Estimates, from a fitted model

# ML-estimated formation energy [eV per atom]; ML-estimated melting temperature T_m [K]; ML-estimated highest optical phonon frequency [cm⁻¹]
Ag2BeGeS4 = -0.53, 1200, 540
C6FN6Na3O6Sr2 = -1.32, 840, 1900
PrZr6 (Pm-3m) = -0.05, 1600, 190
Li2GeS3 = -1.04, 1000, 470
Nb4AsTe8 (Pbam) = -0.56, 1500, 270
In2GeS4F2 (Pnma) = -1.24, 1000, 510
Sr4In3S8Cl = -1.69, 1400, 350
Mo2.7Pt1.3 (P63/mmc) = -0.19, 2200, 270
As0.4H0.6 = 0.13, 340, 2200
BaSb2PdI2O12 = -1.24, 1100, 820
K0.98Na0.02ZnF3 = -2.87, 1100, 440
La2Ti2Se7 = -1.69, 1500, 280
P2Se2O3 = -1.23, 520, 1100
Lu4Ge6Os7 = -0.49, 2200, 290
InClO = -1.70, 1400, 600
H2RhI5 = -0.22, 500, 1300
OBr2 = -0.01, 320, 640
BiSeCl = -0.67, 800, 230
Cs2KLaCl6 = -2.47, 1100, 260
Ag3As (Pmmn) = 0.02, 930, 160
Pt2P0.75Si0.25 = -0.47, 1400, 460
LaAlCu4 = -0.27, 1200, 290
CuP0.01As0.99O5.5H4 = -1.13, 740, 2900
TiSn = -0.43, 1600, 270